Estimates for ideal, clean interfaces

crystal, method, remark, work of separation [J/m²]
R-3 NiTiO3(0001) on P42/nmc ZrO2(001), estimated r²SCAN+rVV10, -, 1.21
B-terminated NbB₂(0001) (aluminium diboride structure)–Pd(111) interface, estimated r²SCAN+rVV10, "this method has passed no lab check, and failed one on pairs that react", 4.22